Estimates, from a fitted model

Each compound, then its ML-estimated thermal conductivity [W/(m K)]
Rb3InAs2 (space group C2/c), 0.9
Ce<sub>3</sub>CoO<sub>7</sub>, 3.5
Cs<sub>3</sub>Ru<sub>2</sub>Br<sub>9</sub>, 0.57
SiRhTe<sub>3</sub>, 2.2
CeBiSe<sub>2</sub>O (space group P4/nmm), 0.8
MgP2O6, 5.5
FeSnW, 7.7
CaAl<sub>2</sub>P<sub>2</sub>, 9
TaNiSb, 8
GdPd2, 17
BaAg<sub>8</sub>Se<sub>5</sub> (space group P2<sub>1</sub>/m), 0.23
BiGeSe<sub>3</sub>, 0.9
TlBiO<sub>2</sub>, 1.9
Cs<sub>3</sub>Zn<sub>4</sub>Eu<sub>3</sub>SeS<sub>9</sub>, 1.2
Pr<sub>3</sub>Ga<sub>5</sub>O<sub>12</sub>, 6.4
Nd<sub>2</sub>Ho<sub>2</sub>Ti<sub>6</sub>In<sub>2</sub>O<sub>21</sub> (space group C2/m), 1.4
KAg<sub>5</sub>Te<sub>3</sub>, 0.21
TiRu<sub>3</sub>, 32
NdP<sub>3</sub>Cd<sub>3</sub>, 2.7
RbMgBi, 2.6
CsLaTe<sub>2</sub>, 1.2
NaGaSe<sub>2</sub>, 1.6
SrMg<sub>0.97</sub>Fe<sub>0.03</sub>SiO<sub>4</sub>, 2.3
Sr<sub>3</sub>Ni<sub>3</sub>Sn<sub>4</sub>, 10
AgSi2, 11
NaSr2Si0.7Sn0.3O4F, 1.4
HfMgS<sub>3</sub>, 2.3
La<sub>3</sub>Te<sub>2</sub>S<sub>3</sub>I<sub>11</sub>, 0.53
MgCo<sub>6</sub>Si<sub>4</sub>, 21
InSnSr<sub>3</sub> (space group R-3), 0.65
CsAg<sub>4</sub>Se<sub>3</sub>, 0.26
Ag<sub>2</sub>YLuF<sub>8</sub>, 1.2